Surrogate-model predictions

At the ML-HSE06 level, C replacing Si next to Zr replacing Si in β-silicon nitride [P6₃/m, no. 176] (remark: shallow levels aren't counted) shows a (-/2-) defect level above the top of the valence band of 3.86 eV.
According to ML-estimated HSE06, Mo replacing Ga next to an As interstitial in zinc-blende gallium arsenide [F4̄3m, no. 216] (remark: shallow levels aren't counted) has a (2+/+) defect level above the top of the valence band of 0.17 eV.
According to ML-predicted HSE06, Y on Ga's site next to interstitial F in wurtzite GaN [P63mc] (remark: shallow levels aren't counted) has a (+/0) defect level above the top of the valence band of 0.62 eV.
At the surrogate HSE06 level, Ag replacing Hf next to Sn replacing Hf in m-hafnium oxide (remark: shallow levels aren't counted) shows a (3-/5-) defect level above the top of the valence band of 5.03 eV.
At the estimated HSE06 level, B replacing Al next to Mn replacing Al in corundum (alumina) (remark: shallow levels aren't counted) shows a (-/2-) defect level above the top of the valence band of 7.21 eV.
According to surrogate HSE06, Ag replacing Si next to B replacing C in 4H-silicon carbide (remark: shallow levels aren't counted) has a (2+/0) defect level above the top of the valence band of 0.09 eV.
At the surrogate HSE06 level, Ag replacing Zn next to C replacing Zn in wurtzite zinc oxide [P6₃mc, no. 186] (remark: shallow levels aren't counted) shows a (2+/+) defect level above the top of the valence band of 0.43 eV.
At the surrogate HSE06 level, P replacing Zr next to Ta replacing Zr in monoclinic zirconia [P2₁/c, no. 14] (remark: shallow levels aren't counted) shows a (0/2-) defect level above the top of the valence band of 4.74 eV.